These calculated values have been blurred a little, so none is exact

- hafnium(IV) oxide in Pca2_1, orthorhombic, (C_O–N_O) defect complex: approximate hybrid DFT (HSE06) (remark: C_O–N_O(+5) may not be converged; the host may rearrange around C_O(+6); C_O(+6) may not be converged) binding energy (positive if they attract) (C_O(+6) + N_O(-1) → C_O–N_O(+5)) 2.79 eV
- ordered Hf0.5Zr0.5O2 in Pc, monoclinic, (H_i–H_i) defect complex, ordered alloy structure: approximate hybrid DFT (HSE06) transition level above valence band (+2/0) 4.24 eV
- low quartz (silicon(IV) oxide), (Mg_Si–Sn_Si) defect complex: approximate hybrid DFT (HSE06) (remark: the host may rearrange around Mg_Si–Sn_Si(0); the host may rearrange around Mg_Si(0)) binding energy (positive if they attract) (Mg_Si(0) + Sn_Si(0) → Mg_Si–Sn_Si(0)) 1.36 eV
- Sc2O3 in Ia-3, N migration by the interstitial mechanism, bixbyite, charge -3: approximate DFT (r2SCAN) (remark: In r2SCAN a form with the displaced host atom further from the guest, or the host further rearranged, lies up to 0.3 eV below the lowest compact form) migration barrier (in all three dimensions) 2.21 eV
- diamond cubic elemental silicon in Fd-3m, cubic, (Bi_Si–V_Si) defect complex: approximate hybrid DFT (HSE06) binding energy (positive if they attract) (Fermi level at mid-gap) 1.71 eV
- indium gallium zinc oxide in P2/m, monoclinic, (W_In–F_i) defect complex, ordered alloy structure: approximate hybrid DFT (HSE06) (remark: F_i can rearrange into a lower defect) binding energy (positive if they attract) (between neutral defects) 2.96 eV
- zircon-type ZrSiO4, (Al_Si–La_Zr) defect complex: approximate hybrid DFT (HSE06) (remark: the host may rearrange around Al_Si–La_Zr(+1)) binding energy (positive if they attract) (Al_Si(+1) + La_Zr(0) → Al_Si–La_Zr(+1)) 1.35 eV
- monoclinic zirconium(IV) oxide, (N_O–Ta_Zr) defect complex: approximate hybrid DFT (HSE06) (remark: N_O–Ta_Zr(+8) may not be converged; N_O–Ta_Zr(+6) may not be converged) transition level above valence band (+8/+6) 0.3 eV
- GeO2 in P42/mnm, Y migration by the vacancy mechanism, rutile, on Ge's site, paired with a vacancy of Ge, charge -5: approximate DFT (r2SCAN) (remark: The guest and the vacancy have formal charges of one sign, so they may repel, and be kept together only by the definition) migration barrier (within the (1 1 0) plane) 2.7 eV
- 4H-carborundum, (B_C–B_Si) defect complex: approximate hybrid DFT (HSE06) binding energy (positive if they attract) (B_C(0) + B_Si(0) → B_C–B_Si(0)) 2.35 eV
- Y3Al5O12 in Ia-3d, Ru migration by the interstitial mechanism, garnet, charge +4, unpaired electrons: 2: approximate DFT (r2SCAN) (remark: In r2SCAN a form with the displaced host atom further from the guest, or the host further rearranged, lies up to 0.2 eV below the lowest compact form) migration barrier (in all three dimensions) 1.59 eV
- alpha-aluminum(III) oxide, (Mg_Al–Si_Al) defect complex: approximate hybrid DFT (HSE06) binding energy (positive if they attract) (between neutral defects) 8.01 eV
- wurtzite gallium mononitride, (As_N–Zn_Ga) defect complex: approximate hybrid DFT (HSE06) (remark: As_N–Zn_Ga(+3) can rearrange into a lower defect; As_N–Zn_Ga can rearrange into a lower defect) transition level above valence band (+3/+1) 0.34 eV
- beta-trisilicon tetranitride, (Hf_Si–P_Si) defect complex: approximate hybrid DFT (HSE06) binding energy (positive if they attract) (Fermi level at mid-gap) 0.21 eV
- wurtzite zinc monoxide, (Cl_O–Sn_Zn) defect complex: approximate hybrid DFT (HSE06) binding energy (positive if they attract) (Cl_O(+1) + Sn_Zn(+1) + e⁻ → Cl_O–Sn_Zn(+1)) -0.43 eV
- calcium difluoride in Fm-3m, cubic, (Na_Ca–Na_Ca) defect complex: approximate hybrid DFT (HSE06) transition level above valence band (0/-1) 1.18 eV
- wurtzite AlN in P63mc, Ga on Al's site next to Zr on Al's site: approximate hybrid DFT (HSE06) binding energy (positive if they attract) (between neutral defects) -0.14 eV
- ordered Si0.5Ge0.5 in F-43m, cubic, Ca_i diffusion, ordered zinc-blende, +2 charge state: approximate hybrid DFT (HSE06) migration barrier (in all three dimensions) 1.81 eV
- zinc-blende gallium monoarsenide in F-43m, cubic, (B_Ga–O_As) defect complex: approximate hybrid DFT (HSE06) (remark: the host may rearrange around O_As(-1)) binding energy (positive if they attract) (B_Ga(0) + O_As(-1) → B_Ga–O_As(-1)) 0.23 eV
- hexagonal lanthanum sesquioxide in P-3m1, trigonal, (H_i–H_i) defect complex: approximate hybrid DFT (HSE06) transition level above valence band (+2/0) 2.84 eV
- zinc-blende CdTe in F-43m, Ga on Cd's site next to P on Te's site: approximate hybrid DFT (HSE06) binding energy (positive if they attract) (Ga_Cd(+1) + P_Te(-1) → Ga_Cd–P_Te(0)) 0.42 eV
- InP in F-43m, Pd migration by the interstitial mechanism, zinc-blende, charge 0: approximate hybrid DFT (HSE06) migration barrier (in all three dimensions) 0.07 eV
- HfSiO4 in I41/amd, B on Si's site next to a vacancy of O: approximate hybrid DFT (HSE06) (remark: B_Si–v_O(-4) has rearranged away from the named sites; some electrons of B_Si–v_O(-4) may be the host's own; B_Si–v_O(-4) may not be converged) transition level below conduction band (-1/-4) 0.29 eV
- gallium monophosphide in F-43m, cubic, Sn_i diffusion, zinc-blende, neutral: approximate DFT (r2SCAN) migration barrier (in all three dimensions) 0.6 eV